These calculated values have been blurred a little, so none is exact.

Our approximate DFT (r2SCAN) estimate of the E(solute at interface) − E(solute in bulk Si0.5Ge0.5) for O as an interstitial at the interface of Si0.5Ge0.5 on Ge(001) (1.55×10¹⁴ per cm²) (remark: the alloy is an ordered stand-in) is 0.07 eV.
The predicted E(solute at interface) − E(solute in bulk Si0.75Ge0.25) for Na as an interstitial at the interface of Si0.75Ge0.25 on Si(001) (1.69×10¹⁴ per cm²) (remark: the alloy is an ordered stand-in), using approximate DFT (r2SCAN), is about -0.01 eV.
Approximate DFT (r2SCAN) puts the E(solute at interface) − E(solute in bulk In0.5Al0.5As) for Ge_Al, Ge_Ga or Ge_In at the In0.5Al0.5As/In0.5Ga0.5As(001) interface (1.44×10¹⁴ cm⁻²) at -0.03 eV.
If you need the E(solute at interface) − E(solute in bulk Si0.25Ge0.75) for bismuth replacing germanium or silicon at the interface between the Ge layer and the Si0.25Ge0.75(001) substrate (0.79×10¹⁴ cm⁻²) (remark: the alloy is an ordered stand-in), approximate DFT (r2SCAN) gives -0.02 eV.
Method: approximate hybrid DFT (HSE06); property: E(solute at interface) − E(solute in bulk Al0.5Ga0.5As); structure: Cl as an interstitial at the interface of Al0.5Ga0.5As on GaAs(001) (1.56×10¹⁴ per cm²); value: 0.0 eV.
What does approximate DFT (r2SCAN) give for the E(impurity at interface) − E(impurity in bulk Si) of the O interstitial at the interface between Si0.5Ge0.5 and the Si(110) substrate (0.6×10¹⁴ cm⁻²) (remark: the alloy is an ordered stand-in)? about -0.10 eV.
With exchange and correlation described by approximate hybrid DFT (HSE06), the E(solute at interface) − E(solute in bulk GaAs) for interfacial Sc occupying Ga or In lattice sites in the In0.5Ga0.5P/GaAs(001) heterostructure (1.56×10¹⁴ cm⁻²) is about -0.37 eV.
